# A fitted model's guesses for real and hypothetical materials (not first-principles results)

[ML-r²SCAN+rVV10 with HSE06 band edges] NaDyTe₂ (space group R-3m, No. 166), tellurium antisite on the dysprosium site, at the allowed chemical potentials that minimize its formation energy (remark: further charges may be stable): defect formation enthalpy with the Fermi energy at midgap = 1.76 eV
[ML-r²SCAN with HSE06 band edges] HgRh₂Se₄ (space group Fd-3m, No. 227), nitrogen replacing selenium, at the allowed chemical potentials that minimize its formation energy (remark: further charges may be stable): defect formation enthalpy with the Fermi energy at midgap = 3.82 eV
[ML-r²SCAN with HSE06 band edges] SrAl₄O₇ (space group C2/c, No. 15), nitrogen replacing oxygen, at the allowed chemical potentials that minimize its formation energy (remark: further charges may be stable): defect formation enthalpy with the Fermi energy at midgap = 1.80 eV
[an ML model of the study of a defect (r²SCAN, against HSE06's band edges)] CuZn₂InS₄ (space group I-42m, No. 121), vanadium replacing indium (remark: further charges may be stable): ΔH_f of the defect at E_F = E_VBM + E_g/2 in its most favorable growth limit = 0.72 eV